Surrogate-model predictions

crystal; functional; remark; W_sep [J/m^2]
P63/mmc WSe2(0001) on R-3 MgPSe3(0001); ML-predicted r2SCAN+rVV10; -; 0.3
P-62m Pt2Ge(10-10) on Fm-3m PaN(100); ML-predicted r2SCAN+rVV10; -; 3.4
cubic CsH(110)/cubic ScAuSn(110); ML-predicted r2SCAN+rVV10; -; 1.2
I4/m Ti5Te4(110) on Immm Rb2PtS2(001); ML-predicted r2SCAN+rVV10; this method failed a lab check: work of separation; 0.4